Estimated by a model fitted to DFT

formula & theory & remark & result \\
\hline
RuAl (110) on a N-terminated MoN (11$\bar{2}$0) substrate & ML-predicted r2SCAN+rVV10 & this method has passed no lab check, and failed one on pairs that react & separation work 2.65 J/m^2 \\
cubic PtSn$_{2}$ (110) on top of cubic ZrN (100) & ML-predicted r2SCAN+rVV10 & - & ideal work of separation (W$_{sep}$) 1.59 J/m^2 \\
orthorhombic Ni$_{2}$Ge (001) on top of cubic HoTl (100) & ML-predicted r2SCAN+rVV10 & - & ideal work of separation (W$_{sep}$) 3.89 J/m^2 \\
hexagonal Zr$_{5}$Si$_{3}$ (10$\bar{1}$0) on top of orthorhombic NdGaO$_{3}$ (001) & ML-predicted r2SCAN+rVV10 & this method failed a lab check: work of separation & ideal work of separation (W$_{sep}$) 3.12 J/m^2 \\
hexagonal Nb$_{4}$AlC$_{3}$ (0001) on top of tetragonal NbGa$_{3}$ (101) & ML-predicted r2SCAN+rVV10 & - & ideal work of separation (W$_{sep}$) 3.77 J/m^2 \\
cubic HgPo (110) on top of monoclinic TaSe$_{3}$ (10$\bar{1}$) & ML-predicted r2SCAN+rVV10 & - & ideal work of separation (W$_{sep}$) 0.34 J/m^2 \\
orthorhombic Nb$_{2}$C (100) on top of tetragonal SrAu$_{2}$O$_{4}$ (100) & ML-predicted r2SCAN+rVV10 & this method failed a lab check: work of separation & ideal work of separation (W$_{sep}$) 5.14 J/m^2 \\
I-42d CuGaS2(101) on P42/mnm ZnF2(100) & ML-predicted r2SCAN+rVV10 & - & ideal work of separation (W$_{sep}$) 0.91 J/m^2 \\
Co (0001) on a PbO (001) substrate & ML-predicted r2SCAN+rVV10 & this method failed a lab check: a work of adhesion's change between two substrates & separation work 1.04 J/m^2 \\
orthorhombic RuAl$_{2}$ (001) on top of trigonal Ge$_{2}$As$_{2}$Te$_{5}$ (0001) & ML-predicted r2SCAN+rVV10 & - & ideal work of separation (W$_{sep}$) 1.26 J/m^2 \\
tetragonal MoO$_{2}$ (100) on top of monoclinic AlGa$_{3}$N$_{4}$ (010) [wurtzite (11-20)] & ML-predicted r2SCAN+rVV10 & this method failed a lab check: work of separation & ideal work of separation (W$_{sep}$) 1.1 J/m^2 \\
trigonal TiSe$_{2}$ (0001) on top of trigonal La$_{2}$O$_{2}$Se (0001) & ML-predicted r2SCAN+rVV10 & this method failed a lab check: work of separation & ideal work of separation (W$_{sep}$) 0.47 J/m^2 \\